Crystal & Symmetry & System & Method & Remark & Result \\
\hline
cubic Zr$_2$C & Fd$\bar{3}$m, no. 227 & (1 1 0) face & ML-RPBE & - & N adsorption energy (RPBE) -2.82 eV \\
P63/mmc Mg(0001) on R-3c AlF3(01-12) & - & - & ML-r2SCAN+rVV10 with HSE06 band edges & this method failed a lab check & electron injection barrier 2.23 eV \\
amorphous Si25As41Ge34 & - & - & ML-r2SCAN+rVV10 & a learned potential made the glass & mass per unit volume 4.54 g/cm3 \\
double-layer YOBr & - & - & ML-r2SCAN+rVV10 & this method failed a lab check & separation energy per unit area 0.242 J/m^2 \\
monoclinic CdPO$_3$F & P2$_1$/c, no. 14 & S on the F site (S$_{F}$) & ML-r2SCAN+rVV10 with HSE06 band edges & further charges may be stable & transition level ε(0/-) measured from the VBM 2.70 eV \\
tetragonal Cu$_2$CoGeSe$_4$ & I$\bar{4}$, no. 82 & neutral missing Se atom (v$_{Se}$), μ_Se at the Se-rich limit & ML-r2SCAN meta-GGA & - & formation energy E$_f$ 2.31 eV \\
monoclinic CsLuP$_2$O$_7$ & P2$_1$/c, no. 14 & - & ML-DFT (PBEsol) & - & high-frequency dielectric constant 2.73 \\
amorphous Te$_{28.9}$Lu$_{11.3}$O$_{29.9}$N$_{29.9}$ & - & - & ML-r2SCAN+rVV10 & a learned potential made the glass & mass per unit volume 6.20 g/cm3 \\
W in Pd at 400 K & - & - & ML-r2SCAN meta-GGA & - & intergranular segregation free energy -0.18 eV \\
monoclinic Cu$_3$V$_4$S$_8$ & Cm, no. 8 & (1 1 1) face & ML-RPBE & - & O adsorption energy (RPBE) 0.26 eV \\
rock-salt LaBi(100)/cubic Si(100) interface & - & - & ML-r2SCAN+rVV10 & this method failed a lab check & work of separation per unit area 1.32 J/m^2 \\
amorphous Ta$_{17.4}$Mg$_{12.1}$La$_6$O$_{64.5}$ & - & - & ML-r2SCAN meta-GGA & a learned potential made the glass & predicted E$_g$ including tail states 3.93 eV \\
hexagonal FeAsO$_3$ & P$\bar{6}$2m, no. 189 & - & ML-r2SCAN+U and HSE06 & - & ε(0) 10.4 \\
orthorhombic FrRb$_2$Lu$_3$S$_6$ & Cccm, no. 66 & - & ML-r2SCAN and r2SCAN+rVV10 & - & ε(0) 11.3 \\
orthorhombic BaTi$_4$O$_9$ & Pmmn, no. 59 & Cl on the O site (Cl$_{O}$) & ML-DD-RSH-CAM & further charges may be stable & transition level ε(+/0) measured from the VBM 4.20 eV \\
triclinic Sc$_{16}$Al$_{15}$CoO$_{48}$ & P$\bar{1}$, no. 2 & (1 $\bar{1}$ 1) face & ML-r2SCAN meta-GGA & - & surface formation energy 1.70 J/m^2 \\